Q: What does ML-DFT (r2SCAN) give for As$_{2}$Mn$_{2}$Rh$_{3}$Se$_{7}$Zn$_{3}$(100) surface (#26)?
A: The surface energy per unit area is 0.67 J m-2.

Task: estimate the ML-r²SCAN+rVV10 result for ordered Cs$_{0.25}$Na$_{0.25}$Li$_{1.5}$Si$_{2}$O$_{5}$ (#12) (remark: without LO-TO splitting).
Answer: ω$_{max}$(Γ) 1186 1/cm

Task: estimate the ML-r²SCAN with HSE06's shift result for amorphous gallium magnesium zirconium silicon oxynitride (Ga$_{0.45}$Mg$_{0.36}$Zr$_{0.15}$Si$_{0.04}$O$_{1.119}$N$_{0.197}$) (remark: a learned potential made the glass; this method failed a lab check).
Answer: predicted Tauc band gap 3.83 eV

Task: estimate the ML-r²SCAN+rVV10 result for the In(101)–TiSi-ended Ti$_{5}$Si$_{3}$(0001) interface (remark: this method failed a lab check).
Answer: work of separation W$_{sep}$ 1.92 J m-2